Within ML-DFT-r2SCAN, Al1 Au2 Ga1 La1 (space group Pm) is found to have a permittivity at 633 nm (ε1) of -4.3.

Au1 C2 Ge1 Zr4 (space group P-6m2) was studied in ML-DFT-r2SCAN, where its permittivity at 633 nm (ε1) equals 1.3.

Fe2 Ni1 Sn1 (space group F-43m) was studied in ML-DFT-r2SCAN, where its permittivity at 633 nm (ε1) equals -3.5.

Within ML-DFT-r2SCAN, HoP6 (space group Pm-3m) is found to have a permittivity at 633 nm (ε1) of 6.9.

Within ML-DFT-r2SCAN, Cu1 Mn1 Sb2 (space group P-3m1) is found to have a permittivity at 633 nm (ε1) of -12.6.

Pd2 Se4 Ta1 (space group Fd-3m) was studied in ML-r²SCAN+rVV10, where its permittivity at 633 nm (ε1) equals 8.3.

Within ML-r²SCAN+rVV10, Bi1 Ni1 Pd1 (space group R-3m) is found to have a permittivity at 633 nm (ε1) of -4.8.

Within ML-DFT-r2SCAN, B1 Rh2 Sr2 (space group C2/c) is found to have a permittivity at 633 nm (ε1) of 1.8.

C5 Hf8 (space group C2/m) was studied in ML-DFT-r2SCAN, where its permittivity at 633 nm (ε1) equals 3.0.

Within ML-r²SCAN+rVV10, Cu1 Ge8 H4 N4 Ni1 Se4 (space group P4_2/mmc) is found to have a permittivity at 633 nm (ε1) of 6.9.

Within ML-DFT-r2SCAN, Bi3 Cu4 La2 Ni1 (space group P2_1/m) is found to have a permittivity at 633 nm (ε1) of 3.6.

Within ML-DFT-r2SCAN, NdScVB7 (space group Cmcm) is found to have a permittivity at 633 nm (ε1) of 5.4.

Within ML-DFT-r2SCAN, Au9 Ga1 Ir2 (space group P4/mmm) is found to have a permittivity at 633 nm (ε1) of -9.4.

Sc3Ti3N5 (space group Cm) was studied in ML-DFT-r2SCAN, where its permittivity at 633 nm (ε1) equals -2.3.

Ir1 Mo1 Pt1 Ta1 (space group Cmcm) was studied in ML-DFT-r2SCAN, where its permittivity at 633 nm (ε1) equals 9.5.

Within ML-r²SCAN+rVV10, Au3 In1 Ir1 Ni2 Se2 (space group C2/m) is found to have a permittivity at 633 nm (ε1) of 1.8.

Pd4 Pr4 Sr1 (space group Cmmm) was studied in ML-DFT-r2SCAN, where its permittivity at 633 nm (ε1) equals -2.5.

Within ML-DFT-r2SCAN, Ca2 La3 Sr1 (space group P4/mmm) is found to have a permittivity at 633 nm (ε1) of -9.8.

Ti1 Zr1 (space group Pmc2_1) was studied in ML-DFT-r2SCAN, where its permittivity at 633 nm (ε1) equals -2.2.

Ca1 Cu2 Ni1 (space group P4/mmm) was studied in ML-DFT-r2SCAN, where its permittivity at 633 nm (ε1) equals -7.5.

C4 Mg8 Ni3 Rh21 (space group Pm) was studied in ML-DFT-r2SCAN, where its permittivity at 633 nm (ε1) equals -8.3.

Within ML-DFT-r2SCAN, Mn5Cr3Ga6Co13 (space group C2/m) is found to have a permittivity at 633 nm (ε1) of 10.3.

Within ML-DFT-r2SCAN, Bi1 La6 Mg2 (space group Immm) is found to have a permittivity at 633 nm (ε1) of -8.3.

Ca1 Ni1 Ru1 Y1 (space group F-43m) was studied in ML-DFT-r2SCAN, where its permittivity at 633 nm (ε1) equals -5.2.